In place of calculations or measurements, all entries below give a machine-learned model's estimate of what the named method would yield. Some random noise has been added.

For the Y-F pair (Y_Cd–F_i) in cubic cadmium(II) telluride, the binding energy (positive if they attract) (between neutral defects) expected from surrogate HSE is 3.02 eV.
The value we adopt for the surrogate HSE binding energy (positive if they attract) (between neutral defects) of an interstitial Cr atom paired with a Na substitutional on Ti in rutile TiO2 (P4_2/mnm, tetragonal) is 5.3 eV.
Q: What is the surrogate r²SCAN relaxed work of separation (cost per unit area of detaching the film, with the impurity on the more favourable face) for Au(111)/Ti-terminated aluminium diboride-structured TiB2(0001) with Zr at an areal density of 1.8 nm^-2 between film and substrate (remark: not checked against measurements)? A: 4.0 J/m^2.
[surrogate HSE] The complex binding energy for neutral pair from neutral constituents (energy released on pairing) for the sulfur–beryllium complex (S_As–Be_Al) in zinc-blende AlAs (F-43m) is 2.3 eV.
As for C at an interstitial site at the interface of Y (hcp) on Si(100) (remark: an idealized interface), the best-site segregation energy with surrogate r²SCAN comes out at about -2.1 eV.
The short answer is that the surrogate r²SCAN relaxed separation energy per unit area for a film of Ru(0001) on X1 oxyorthosilicate-structured La2SiO5(-101) with 2.8 atoms/nm² of B at the interface (remark: not checked against measurements) is about 0.75 J/m^2.
Applied to the Zr2Rh/Ge(111) heterointerface hosting a single In atom replacing Ge (remark: an idealized interface), surrogate r²SCAN gives the solute segregation energy (energy with the dopant at its preferred interface site less that with it in the semiconductor) as -0.63 eV.
